Ag2Cr3TaS8 (space group Pmna)
functional: ML-r²SCAN, without spin-orbit coupling, over all directions
effective mass of electrons: 0.66 m_0

Rb2SiCl6 (space group Fm-3m)
functional: ML-r²SCAN+rVV10
effective mass of electrons: 0.56 m_0